crystal & space group & system & functional & remark & result \\
\hline
interface of ZnS$_{0.25}$Se$_{0.625}$Te$_{0.125}$ with ZnSe$_{0.625}$S$_{0.375}$, pseudomorphic on GaAs(110) & - & - & ML-HSE06 + spin-orbit coupling & this method failed a lab check & electron barrier from ZnS$_{0.25}$Se$_{0.625}$Te$_{0.125}$ into ZnS$_{0.375}$Se$_{0.625}$ -0.04 eV \\
PdZn on AlGaN2(0001) & - & - & ML-r2SCAN with HSE06 band edges & this method failed a lab check & electron injection barrier 1.94 eV \\
(312) CaNi$_2$O$_2$ surface & #141 & - & ML-DFT (r2SCAN) & - & γ$_{surf}$ 1.05 J m-2 \\
Mg3Rh2H12 & Pn-3 & interstitial Mg, in the growth that favours it most & ML-r2SCAN with HSE06 band edges & further charges may be stable & ΔH$_f$ (E$_F$ = E$_{VBM}$ + E$_g$/2) 0.47 eV \\
Cu$_2$RhO$_2$F & #10 & - & ML-DFT (r2SCAN) & - & E$_{form}$ -0.89 eV/atom \\
RbY4Ge5 & Cmcm & - & ML-DFT (r2SCAN) & - & E$_{form}$ -0.78 eV/atom \\
Hf$_3$MoO$_9$ & #2 & - & ML-hybrid DFT (HSE06) & - & estimated band gap E$_g$ 3.46 eV \\
Sr$_2$Sn$_7$O$_{16}$ & #148 & - & ML-DFT (r2SCAN) & - & clamped-ion permittivity ε$_∞$ computed with the r2SCAN functional 3.71 \\
Y(ClO$_3$)$_3$ & #2 & substitutional N impurity at the O site (N$_{\mathrm{O}}$) & ML-DD-RSH-CAM & further charges may be stable & (+1/0) CTL above the VBM 3.49 eV \\
CuSc$_2$InS$_4$ & #136 & - & ML-r2SCAN+rVV10 & - & E$_{form}$ -1.48 eV/atom \\
Mg$_2$IrH$_6$ & #225 & - & ML-DFT (r2SCAN) & - & estimated band gap E$_g$ 0.00 eV \\
Pt$_3$Sn (111) on baddeleyite-type zirconia ($\bar{1}$11) & - & - & ML-r2SCAN+rVV10 with HSE06 band edges & - & electron injection barrier 2.02 eV \\
Al3O3As & I41/a & (110) surface, from the bulk band edges & ML-hybrid DFT (HSE06) & - & valence band maximum below the vacuum level 5.64 eV \\
HfRh/Ga$_2$AsP (001) Schottky junction & - & - & ML-DFT (r2SCAN) & - & γ$_{int}$ 0.47 J m-2 \\
Sr4Ca2NdAgHf8O24 & Pm & - & ML-DFT (r2SCAN) & - & direction-averaged phonon thermal conductivity of the isotopically pure crystal at room temperature from the Boltzmann transport equation with r2SCAN 1.95 W m-1 K-1 \\
CdCl$_2$ (2L) & - & - & ML-r2SCAN+rVV10 & this method failed a lab check & work of separation W$_{sep}$ 0.181 J m-2 \\
Ni(001) on Y2SiO5(001) (X2 oxyorthosilicate structure) & - & - & ML-r2SCAN+rVV10 with HSE06 band edges & - & electron injection barrier 3.26 eV \\
monolayer MoS2 on VSe2 & - & - & ML-r2SCAN+rVV10 & - & unrelaxed work of adhesion 0.31 J m-2 \\
monolayer BiOBr on TaN(110) & - & - & ML-r2SCAN+rVV10 with HSE06 band edges & this method failed a lab check & electron injection barrier -0.52 eV \\
1L-WSe$_2$ with an a-Ta$_{0.8}$Si$_{0.2}$O$_{2.4}$ overlayer & - & - & ML-r2SCAN with hybrid band edges & a learned potential made the glass; this method failed a lab check & conduction band offset (Ta$_{0.8}$Si$_{0.2}$O$_{2.4}$ relative to WSe$_2$) 0.28 eV \\
AgLiIn2Te4 & I-42m & at 300 K & ML-r2SCAN+rVV10 & - & lattice thermal conductivity κ$_{pure}$ of isotopically pure material 2.53 W m-1 K-1 \\
SrAg2PbV2O8 & C2/m & - & ML-r2SCAN+U and HSE06 & - & ε(0) 18.7 \\
CuFeCr4Se8 & F-43m & - & ML-hybrid DFT (HSE06) & - & high-frequency dielectric constant ε$_∞$ 12.2 \\
Sc2MoN & P4/nmm & - & ML-DFT (PBEsol) & - & compression modulus 142 GPa \\
Rh$_3$Te$_2$/germanium (110) Schottky junction & - & - & ML-r2SCAN with HSE06 band edges & this method failed a lab check & electron injection barrier 0.67 eV \\
(01$\bar{1}$2) LaGa$_5$(OH)$_6$F$_{12}$ surface & #147 & - & ML-DFT (r2SCAN) & - & valence band maximum below the vacuum level 8.15 eV \\
germanium(II) sulfide (GeS) & #216 & - & ML-DFT (r2SCAN) & - & compression modulus 27.8 GPa \\
CaYNiBi$_{14}$Rh$_5$ & #127 & (Ni_Rh + Rh_Ni) defect complex, charge: 0 & ML-DFT (r2SCAN) & - & total energy change on exchanging the positions of two nearby atoms 0.25 eV \\
LaScV$_2$As$_3$O$_{13}$ & #160 & temperature: 300 K & ML-DFT (r2SCAN) & - & lattice thermal conductivity κ$_{pure}$ of isotopically pure material 1.92 W m-1 K-1 \\
hexagonal tungsten carbide (10$\bar{1}$0) with a cubic strontium chloride (110) overlayer & - & - & ML-r2SCAN+rVV10 & this method failed a lab check & W$_{sep}$ 0.36 J m-2 \\
palladium (110)/1L-PdSe$_2$ & - & - & ML-r2SCAN+rVV10 & - & unrelaxed work of adhesion 1.90 J m-2 \\
indium arsenide with an a-Sc$_{0.7}$Lu$_{0.3}$O$_{0.91}$N$_{0.39}$ overlayer & - & - & ML-r2SCAN with hybrid band edges & a learned potential made the glass; this method failed a lab check & conduction band offset (Sc$_{0.7}$Lu$_{0.3}$O$_{0.91}$N$_{0.39}$ relative to InAs) 2.74 eV \\